compound & functional & Wad (unrelaxed) [J/m^2] \\
\hline
VTe₂ contact to PtSe₂ monolayer & ML-r²SCAN+rVV10 & 0.29 \\
monolayer Bi2Te3 on Sn(100) & ML-r²SCAN+rVV10 & 0.40 \\
PdBi₂ contact to PtS₂ monolayer & ML-r²SCAN+rVV10 & 0.44 \\
Sn (101) contact to ZrNCl monolayer & ML-r²SCAN+rVV10 & 0.26 \\
TaN (110) contact to BiOCl monolayer & ML-r²SCAN+rVV10 & 2.50 \\
Rh (110) contact to GaTe monolayer & ML-r²SCAN+rVV10 & 1.67 \\
monolayer Sb2Te3 on As(0001) & ML-r²SCAN+rVV10 & 0.29 \\
monolayer HfS2 on Nb(110) & ML-r²SCAN+rVV10 & 2.47 \\
Td-WTe₂ contact to BiOI monolayer & ML-r²SCAN+rVV10 & 0.21 \\
VTe₂ contact to SnO monolayer & ML-r²SCAN+rVV10 & 0.23 \\
Sb (011̄2) contact to SnS₂ monolayer & ML-r²SCAN+rVV10 & 0.34 \\
monolayer phosphorene on VSe2 & ML-r²SCAN+rVV10 & 0.32 \\